# A fitted model's guesses for known or invented materials (not calculations)

crystalline Cr₃Nb deposited on amorphous HfO₂ by ML-r2SCAN meta-GGA (remark: a learned potential made the glass) → unrelaxed work of separation 3.3 J/m²
crystalline Ni₃W deposited on amorphous Al₂O₃ by ML-r2SCAN meta-GGA (remark: a learned potential made the glass) → unrelaxed work of separation 2.0 J/m²
crystalline HfMg on amorphous Al2O3 by ML-r2SCAN meta-GGA (remark: a learned potential made the glass) → unrelaxed work of separation 3.2 J/m²
Au₃Al deposited on amorphous ZrO₂, interfacial oxygen 4.5 nm⁻² by ML-r2SCAN meta-GGA (remark: a learned potential made the glass) → unrelaxed work of separation 4.1 J/m²